# Predictions of a model fitted to DFT for known or invented materials (not first-principles results)

RbF(100)/Pb2OClF(010) stack, coincidence cell 3 / ML-r²SCAN+rVV10 with HSE06 band edges / valence offset (film less substrate) -0.7 eV